# Predictions of a model fitted to DFT for materials that may not exist (not calculations)

[ML-r2SCAN with hybrid band edges] GaN/amorphous Y0.8Hf0.2O0.97N0.42 interface (remark: a learned potential made the glass; this method failed a lab check): electron tunneling barrier = 1.00 eV
[ML-r2SCAN with hybrid band edges] In2AsP/amorphous GaO1.29N0.14 interface (remark: a learned potential made the glass; this method failed a lab check): electron tunneling barrier = 0.80 eV